Machine-learning estimates, not calculations

[estimated r²SCAN+rVV10] C2/m CuAl(001) on I41/amd Mo2N(001): ideal work of separation (W_sep) = 2.8 J m-2
[estimated r²SCAN+rVV10] film of Mo3Si(110) on KZnF3(110) (remark: this method failed a lab check: work of separation): ideal work of separation (W_sep) = 1.49 J m-2
[estimated r²SCAN+rVV10] Fd-3m Bi2Ir2O7(111) on P21/m Pt6Si5(001): ideal work of separation (W_sep) = 2.54 J m-2
[estimated r²SCAN+rVV10] film of Ti5Si3(10-10) on Lu2WO6(001) (remark: this method failed a lab check: work of separation): ideal work of separation (W_sep) = 3.54 J m-2
[estimated r²SCAN+rVV10] film of TiSi2(001) [Cmcm] on Bi(0001): ideal work of separation (W_sep) = 0.58 J m-2
[estimated r²SCAN+rVV10] film of Pd4Se(001) on TiH2(112): ideal work of separation (W_sep) = 3.32 J m-2
[estimated r²SCAN+rVV10] P42/mnm CrO2(100) on Cmce LaOS(201) (remark: this method failed a lab check: work of separation): ideal work of separation (W_sep) = 1.58 J m-2
[estimated r²SCAN+rVV10] P4/nmm BaHCl(001) on Fm-3m BaTe(100): ideal work of separation (W_sep) = 0.26 J m-2
[estimated r²SCAN+rVV10] film of hexagonal NbN(10-10) on LiI(100) (remark: this method failed a lab check: work of separation): ideal work of separation (W_sep) = 0.39 J m-2
[estimated r²SCAN+rVV10] film of Cu6Sn5(100) on Pd2B(110): ideal work of separation (W_sep) = 2.42 J m-2
[estimated r²SCAN+rVV10] film of fcc Co(111) on ZrSi(010): ideal work of separation (W_sep) = 3.84 J m-2
[estimated r²SCAN+rVV10] P63/mmc Mg(10-10) on Cmc21 Bi2SiO5(110) (remark: this method failed a lab check: work of separation): ideal work of separation (W_sep) = 1.92 J m-2
[estimated r²SCAN+rVV10] film of NiSb2(101) on Ir2Si(001): ideal work of separation (W_sep) = 2.25 J m-2
[estimated r²SCAN+rVV10] film of Pd(100) on VFeSb(100) (remark: this method failed a lab check: work of separation): ideal work of separation (W_sep) = 3.57 J m-2
[estimated r²SCAN+rVV10] film of Y2C(10-14) on MgTe2(100) (remark: this method failed a lab check: work of separation): ideal work of separation (W_sep) = 2.1 J m-2
[estimated r²SCAN+rVV10] film of WB(112) on ThSe(100): ideal work of separation (W_sep) = 2.36 J m-2
[estimated r²SCAN+rVV10] film of LaCuO3(01-12) on BeSe(110) (remark: this method failed a lab check: work of separation): ideal work of separation (W_sep) = 1.79 J m-2
[estimated r²SCAN+rVV10] film of Pt3Si(110) on SiC2N4(111) (remark: this method failed a lab check: work of separation): ideal work of separation (W_sep) = 1.15 J m-2
[estimated r²SCAN+rVV10] film of ScPt3(100) on SrTl(110): ideal work of separation (W_sep) = 2.88 J m-2
[estimated r²SCAN+rVV10] film of AuZn(110) on Hf2S(10-12): ideal work of separation (W_sep) = 3.02 J m-2
[estimated r²SCAN+rVV10] film of NbRu(101) on AlSb(110) (remark: this method failed a lab check: work of separation): ideal work of separation (W_sep) = 2.45 J m-2
[estimated r²SCAN+rVV10] film of CsHgF3(100) on tetragonal GeO2(100): ideal work of separation (W_sep) = 0.56 J m-2
[estimated r²SCAN+rVV10] P-6m2 MoC(10-10) on Pm-3m ZrRu(111): ideal work of separation (W_sep) = 5.06 J m-2
[estimated r²SCAN+rVV10] film of LaPd3(100) on PdCoO2(01-12): ideal work of separation (W_sep) = 2.65 J m-2